- trigonal Pa2V9As [P3m1], (01-12) slab: ML-r2SCAN specific surface energy 2.07 J m-2
- ZrGeTe3Se [Cmc21], (100) surface, from the bulk band edges: ML-HSE06 E_vac − E_VBM 4.98 eV
- orthorhombic AgPdAlO4 [Imma], (1 1 0) slab, from the bulk band edges: ML-r2SCAN E_vac − E_VBM 5.56 eV
- Sr2RhCu3 [Fmmm], (113) surface: ML-r2SCAN specific surface energy 0.88 J m-2